La3Ru2Ge3 (space group Cmcm) was studied in ML-r²SCAN, where its predicted energy gap equals 0.00 eV. Within ML-r2SCAN+rVV10, CdCS₃ (space group No. 21) is found to have a predicted energy gap of 2.18 eV. Ag24CAs7HS31 (space group Cm) was studied in ML-r²SCAN, where its predicted energy gap equals 0.83 eV. Within ML-r²SCAN, YRb2O (space group P4/nmm) is found to have a predicted energy gap of 0.00 eV. ordered Ca₁.₅Sr₀.₅Ge (space group No. 11) was studied in ML-PBEsol, where its predicted energy gap equals 0.26 eV. Ti₄TaN₄ (space group No. 87) was studied in ML-PBEsol, where its predicted energy gap equals 0.00 eV. Within ML-r2SCAN+rVV10, PbBiHfO₄Br (space group No. 173) is found to have a predicted energy gap of 2.77 eV. La6Ru3Sn (space group P2/m) was studied in ML-r²SCAN, where its predicted energy gap equals 0.00 eV.